formula; symmetry; functional; hole mass [m_e]
W3RuSn4Mn4O24; Pmn21; ML-r2SCAN+U; 5.7
Sr2PO3N; Pnma; ML-r2SCAN; 1.64